Estimated by a model fitted to DFT

Task: estimate the ML-predicted r2SCAN result for vanadium migration by the interstitial mechanism in GaP (F-43m) (zinc-blende, charge +2).
Answer: migration barrier 1.48 eV

Task: estimate the ML-estimated HSE06 result for the Mg-on-B substitution and an interstitial Ni atom on neighbouring sites in cubic BN.
Answer: binding energy (positive if they attract) (Fermi level at the conduction band's bottom) 0.34 eV

Task: estimate the ML-estimated HSE06 result for Li on Hf's site next to Ti on Hf's site in ferroelectric orthorhombic HfO2 (remark: shallow levels aren't counted).
Answer: -1/-3 ionization level above the VBM 1.7 eV

Q: What does surrogate HSE06 give for the 1NN complex of Mg at a site normally held by Si with substitutional La on the Si site in hafnon, HfSiO4?
A: The association energy for La_Si(+1) + Mg_Si(0) → La_Si–Mg_Si(+1) is 1.5 eV.

Q: What does ML-predicted HSE06 give for Na on Ca's site next to interstitial vanadium (V, which isn't a vacancy) in CaF2 (Fm-3m)?
A: The binding energy (positive if they attract) (Na_Ca(-1) + vanadium_i(0) → Na_Ca–vanadium_i(-1)) is 0.21 eV.

Task: estimate the ML-estimated HSE06 result for Ta on Hf's site next to W on Hf's site in HfZrO4 (Pc) (an ordered alloy).
Answer: pair binding energy (Ta_Hf(0) + W_Hf(-1) → Ta_Hf–W_Hf(-1)) 0.31 eV

Q: What does surrogate HSE06 give for substitutional Ti on the In sublattice next to Zn substituting for O in InGaZnO4 (P2/m) (an ordered alloy) (remark: shallow levels aren't counted)?
A: The +3/+1 level, VBM-referenced is 1.68 eV.

Q: What does ML-predicted HSE06 give for Al on Si's site next to Sc on Si's site in beta-Si3N4?
A: The defect-pair binding energy for Al_Si(0) + Sc_Si(0) → Al_Si–Sc_Si(0) is 0.38 eV.

Q: What does surrogate HSE06 give for Na substituting for Al paired with Si in place of one Al atom in 2H-AlN (remark: shallow levels aren't counted)?
A: The +1/0 thermodynamic level (from VBM) is 0.76 eV.

Q: What does ML-predicted HSE06 give for a complex of interstitial Li and a single C atom replacing O at nearest-neighbour separation in wurtzite ZnO (remark: shallow levels aren't counted)?
A: The ε(+1/0) referenced to the valence band edge is 1.41 eV.

Task: estimate the ML-predicted r2SCAN result for vacancy-assisted Cr on Si sites (with V_Si), q = +1 in 3C-SiC.
Answer: migration barrier 5.32 eV

Task: estimate the ML-HSE06 result for B on the Be sublattice with Cl at an interstitial site as its nearest neighbour in wurtzite BeO (P63mc) (remark: shallow levels aren't counted).
Answer: -2/-4 ionization level above the VBM 8.63 eV

Q: What does ML-estimated HSE06 give for a single Co interstitial as a nearest neighbour of one Br atom in place of a host O atom in c-In2O3?
A: The binding energy for E_F pinned at the host's own trapped hole's level is -1.59 eV.

Q: What does ML-estimated HSE06 give for As on Ga's site next to interstitial F in alpha-GaN?
A: The binding energy (attraction positive) for As_Ga(+2) + F_i(-1) → As_Ga–F_i(+1) is 1.1 eV.

Q: What does estimated r2SCAN give for the Mn interstitial with charge +1 in zinc-blende CdTe?
A: The migration barrier is 0.63 eV.

Q: What does estimated r2SCAN give for interstitial C atoms, q = 0 in Al2O3 (C2/m) (θ-phase)?
A: The hopping barrier for long-range diffusion is 1.36 eV.